Estimates for ideal, clean interfaces

[estimated r²SCAN+rVV10] tantalum nitride (11-20) (P-6m2)/Al6Ge5(10-11) (R-3c) (remark: this method failed a lab check: work of separation): work of separation = 3.25 J m⁻²
[estimated r²SCAN+rVV10] Cu3Au(111) on NaCl(110) (rock salt structure) (remark: this method failed a lab check: a work of adhesion's change between two substrates): work of separation = 0.57 J m⁻²
[estimated r²SCAN+rVV10] bismuth oxychloride (001) (P4/nmm)/AlGaAs2(100) (P-4m2) [zincblende (110)]: work of separation = 0.36 J m⁻²
[estimated r²SCAN+rVV10] LaZn5(10-10) (P6/mmm)/Pm(0001) (P6_3/mmc): work of separation = 2.54 J m⁻²
[estimated r²SCAN+rVV10] zinc(0001)/TiSi-ended pentatitanium trisilicide (10−11) stack (remark: this method has passed no lab check, and failed one on pairs that react): work of separation = 2.43 J m⁻²
[estimated r²SCAN+rVV10] lutetium(0001) (P6_3/mmc)/potassium bismuthide (10-10) (P6_3/mmc) (remark: this method failed a lab check: work of separation): work of separation = 0.73 J m⁻²
[estimated r²SCAN+rVV10] niobium monoxide (100) (Pm-3m)/actinium(111) (Fm-3m): work of separation = 1.87 J m⁻²
[estimated r²SCAN+rVV10] Ba2HfS4(001) (I4/mmm)/beryllium selenide (100) (F-43m): work of separation = 1.34 J m⁻²